Estimates, from a fitted model

For each compound: ML-estimated band gap [eV]; ML-estimated Debye characteristic temperature [kelvin]; ML-estimated formation enthalpy [eV atom⁻¹]; ML-estimated atomic volume Ω [Å³]
cubic Ga0.67In0.33As0.76Sb0.24 (No. 216), 0.65 279 -0.31 25.6
Cs6SeI4, 3.92 116 -1.65 48.4
CeTm0.9Sm0.1S3, 1.33 282 -2.38 23.2
BiISe3, 1.06 145 -0.21 29.8
monoclinic SmCrSe2O (No. 12), 0.71 291 -2.00 18.04
PrZnB5O10, 6.27 658 -2.83 9.27
Er2(CrO4)3, 2.39 335 -2.42 14.90
YMoN3, 1.75 421 -0.99 13.83
HfCdO3, 4.22 389 -2.83 12.74
cubic SrCuMo1.95S0.05O6 (No. 213), 1.23 347 -2.13 13.78
K3Nb9(SeO8)4, 3.41 357 -2.31 14.80
K3SbHgGe2Se8, 1.92 157 -0.69 29.3
AlAsS9Tb4, 2.30 294 -1.80 21.4
BaSr0.2Pb0.8O3, 1.73 320 -2.12 16.30
Y0.7164Co0.0796Sc0.199Eu0.005PO4, 4.35 550 -3.22 12.50
rhombohedral Co0.05Fe0.95Br3 (No. 148), 1.71 154 -0.68 27.8
Cd3S2Cl2, 2.91 196 -0.99 23.8
CS3, 2.70 224 0.14 21.0
Rb4Eu2Mn2O7, 2.34 266 -2.34 17.90
Lu0.3Ho0.7VO4, 3.68 413 -3.17 13.16
Cs3Nb2CuSe11, 1.32 149 -0.86 31.3
Tl6Co(CrO5)2, 1.77 201 -1.32 17.43
Sm1.39Y0.61Ga0.33SbS5, 1.71 276 -1.57 22.6
Mg6SiO8, 7.63 854 -3.15 9.59
C4FeKO4, 3.91 311 -0.96 17.13
Mn0.33Zn0.67SiN2, 3.94 679 -1.01 10.95
Be3Ge0.1Sb1.9, 0.68 338 -0.03 17.08
Tl2Ho2Ti3O10, 2.97 359 -3.06 13.27
Ba3Dy2Sb4S16, 2.11 223 -1.19 25.8
Ag2Al2SeS3, 3.06 251 -0.87 21.6
Ba2Y0.9Gd0.1Cu3O6, 1.18 349 -2.21 14.61
Sr2MnSi2S6O, 3.62 302 -1.72 22.5